Surrogate-model predictions

Task: estimate the ML-r2SCAN result for S atom at an interstitial site in the +2 charge state in LaAlO3 (rhombohedral).
Answer: diffusion barrier 1.68 eV

Task: estimate the ML-estimated HSE06 result for the 1NN complex of C occupying one Zr site with N on the O sublattice in Hf0.5Zr0.5O2 in hafnia's polar orthorhombic form, with Hf and Zr in alternate (001) planes.
Answer: binding energy with the Fermi level at the host's own trapped hole's level 3.07 eV

Task: estimate the estimated HSE06 result for a complex of Al substituting for Si and a Na_i interstitial in β-Si3N4 (space group P63/m).
Answer: binding energy with the Fermi level at the conduction band's bottom -0.21 eV

Q: What does ML-predicted HSE06 give for the As_Cd-Hf_Cd complex in cubic CdTe?
A: The binding energy, neutral complex from neutral partners is 1.16 eV.

Task: estimate the ML-estimated HSE06 result for Cl on Si's site next to Te on Si's site in c-Si.
Answer: binding energy, neutral complex from neutral partners 2.21 eV

Q: What does surrogate HSE06 give for interstitial O in the first coordination shell of a single B atom replacing C in C (space group Fd-3m)?
A: The Fermi-level-dependent binding energy at the conduction band's bottom is -1.49 eV.

Q: What does ML-estimated HSE06 give for the C_O-Co_i complex in monoclinic ZrO2 (space group P21/c)?
A: The energy lowering upon pairing, C_O(-2) + Co_i(-1) → C_O–Co_i(-3) is 0.33 eV.

Task: estimate the ML-predicted HSE06 result for a single Ca atom replacing Hf in the first coordination shell of substitutional W on the Hf site in HfO2 (space group Pca21) (remark: shallow levels aren't counted).
Answer: transition level above valence band (0/-1) 3.4 eV

Task: estimate the ML-estimated r2SCAN result for Co on interstitial sites in the +1 charge state in In2O3 (bixbyite).
Answer: rate-limiting migration barrier 0.92 eV

Q: What does ML-estimated HSE06 give for a Mn atom occupying an Al site paired with Ti substituting for Al in 2H-AlN (remark: shallow levels aren't counted)?
A: The transition level above valence band (+1/0) is 1.69 eV.

Task: estimate the ML-predicted HSE06 result for a single Cl atom replacing O in the first coordination shell of N at an interstitial site in α-Al2O3.
Answer: binding energy with pair and constituents neutral 5.14 eV

Q: What does surrogate HSE06 give for F replacing a P atom paired with a Ni interstitial in zinc-blende InP?
A: The binding energy (Fermi level at the conduction band's bottom) is 0.65 eV.

Q: What does estimated HSE06 give for Cl on O's site next to Na on Ga's site in β-Ga2O3?
A: The pair binding energy (Cl_O(+1) + Na_Ga(+1) → Cl_O–Na_Ga(+2)) is 0.54 eV.

Task: estimate the ML-estimated HSE06 result for As in place of one Se atom next to a Cl atom occupying a Se site in zinc-blende ZnSe.
Answer: Fermi-level-dependent binding energy at the conduction band's bottom 0.47 eV

Q: What does surrogate HSE06 give for a single B atom replacing Sn and Ta occupying one Sn site on neighbouring sites in cassiterite (SnO2)?
A: The equilibrium binding energy at the valence band's top is 0 eV.

Task: estimate the ML-predicted HSE06 result for substitutional Cl on the O sublattice beside Cl in place of one O atom in MgO (space group Fm-3m) (remark: shallow levels aren't counted).
Answer: +1/0 transition level relative to the CBM (downward) 0.01 eV

Task: estimate the ML-DFT-HSE06 result for a defect pair of magnesium substituting for yttrium and an interstitial vanadium atom in bixbyite yttrium sesquioxide (remark: shallow levels aren't counted).
Answer: (+/0) CTL below the CBM 1.86 eV

Q: What does ML-predicted HSE06 give for fluorine at an oxygen site next to a nitrogen interstitial in α-quartz SiO2?
A: The equilibrium binding energy at the valence band's top is -1.54 eV.

Q: What does surrogate HSE06 give for F on C's site next to Te on Si's site in 4H-SiC?
A: The complex binding energy with E_F at the valence band's top is -1.51 eV.

Q: What does ML-HSE06 give for one Y atom in place of a host Ga atom adjacent to the Li-on-Zn substitution in InGaZnO4 (space group P2/m) (an ordered alloy)?
A: The charge-neutral pair binding energy is 0.19 eV.

Q: What does estimated HSE06 give for Sr at a site normally held by Si and one Mn atom in place of a host Si atom side by side in sinoite (Si2N2O) (remark: shallow levels aren't counted)?
A: The ε(+1/0) above the valence band maximum is 1.06 eV.

Task: estimate the ML-estimated HSE06 result for a Cu_i interstitial beside Ca at a Ga site in zinc-blende GaAs.
Answer: neutral-state association energy 1.88 eV

Task: estimate the surrogate HSE06 result for Ga on the La sublattice and Ag at a site normally held by La on neighbouring sites in A-type La2O3 (remark: shallow levels aren't counted).
Answer: E(-2/-4) − E_VBM 4.54 eV

Q: What does ML-r2SCAN give for interstitial P atoms with charge +1 in wurtzite BeO?
A: The long-range migration barrier is 1.77 eV.